Values estimated by a neural network:

crystal; space group; functional; electronic DOS at the Fermi energy [per eV per atom]
monoclinic Ga9Ni2; Pc; ML-DFT (r2SCAN); 0.26
orthorhombic MoNi13In2Ba; Pmn2_1; ML-DFT (r2SCAN); 0.8
orthorhombic Bi4In12Y2Li3; Cmmm; ML-r²SCAN+rVV10; 0.36
HfTi2V6Sn3Te24; Pmm2; ML-r²SCAN+rVV10; 0.28
orthorhombic Zn3IrCo2; Fmmm; ML-DFT (r2SCAN); 0.38
La8SbP3Te4; R-3m; ML-r²SCAN+rVV10; 0.41
trigonal Zr3Ni2Ge2PPt; P31m; ML-DFT (r2SCAN); 0.44
orthorhombic Ag3Ca2C; Fmmm; ML-DFT (r2SCAN); 0.40
hexagonal Bi2Ba6SbS; P-6; ML-r²SCAN+rVV10; 0.41
LaCu2Ga2; I4/mmm; ML-DFT (r2SCAN); 0.57
orthorhombic Nb5TiC3; Pbam; ML-DFT (r2SCAN); 0.46
orthorhombic Fe3Co16P2Pt3; Cmcm; ML-DFT (r2SCAN); 0.64